At the ML-HSE06 + spin-orbit coupling level, the Ga0.0625Al0.9375Sb/AlSb interface, (110) orientation, at the in-plane lattice constant of InP (remark: this method failed a lab check) shows a valence band lineup (Al0.9375Ga0.0625Sb measured from AlSb) of 0.0 eV.